Machine-learning estimates, not calculations

Crystal & Method & Work of separation [J m-2] \\
\hline
R3̄ Mo₃Te₄(101̄1) on P4/mmm FePt(100) & ML-predicted r²SCAN+rVV10 & 1.88 \\